A fitted model's guesses (not simulated directly)

Compound, Symmetry, System, Functional, Result
Sc₃Ti₇P₄, #12, -, ML-r2SCAN meta-GGA, bulk modulus −V(∂P/∂V) 126 GPa
Sr₃Y₂Bi₄Te₄S₈, #35, -, ML-r²SCAN+rVV10 shifted to the HSE06 gap, refractive index at 589 nm 4.00
BaAgSe₃, #11, -, ML-r²SCAN+rVV10, ε2^inter(1.25 eV) 3.14
"R-3m Sr3P2O8(0001) on I-42d CuGaSe2(101), fit 2", -, -, ML-r²SCAN+rVV10 with HSE06 band edges, electron barrier from CuGaSe₂ into Sr₃P₂O₈ 4.62 eV
TlAsP₂S₆, #4, T/K = 300, ML-r²SCAN+rVV10, 50% quantile of the κL-weighted phonon frequency distribution 22.4 1/cm
CaAgSeF, #129, -, ML-r2SCAN meta-GGA, vibrational free energy at 50 K 28.9 meV atom⁻¹
Y3Pd2Au, P4/mmm, -, ML-r2SCAN meta-GGA, "mean ε2 over 800–2500 nm (interband only, no Drude term) 15.2"
La₂Se₃, #70, neutral vacant Se site, ML-r²SCAN+rVV10, change in net magnetic moment per vacancy 0.012 μB
CaBi₂TiO₆, #146, -, ML-r2SCAN meta-GGA, frequency ω of the strongest infrared-active mode 306 1/cm
Nb₃Sb₃Te₈O₄, #5, -, ML-r²SCAN shifted to the HSE06 gap, Δn(589 nm) 0.96
H9C11NO, Pc, -, ML-r²SCAN+rVV10, energy separation between the two lowest conduction bands 0.02 eV
Sb₄Te₃Mo, #65, -, ML-r2SCAN meta-GGA, vl 3.56 km s⁻¹
CaPrMnCoNi₁₀, #65, -, ML-r2SCAN meta-GGA, ε2^inter(0.5 eV) 78
AlGeTe, #166, T/K = 300, ML-r2SCAN meta-GGA, volumetric heat capacity at constant volume 1.33 MJ/(m³ K)
Y₂CuGe₄, #38, -, ML-r2SCAN meta-GGA, lowest plasmon frequency 15.7 eV
MnScF₅, #15, -, ML-r²SCAN+U, vibrational free energy at 600 K -97 meV atom⁻¹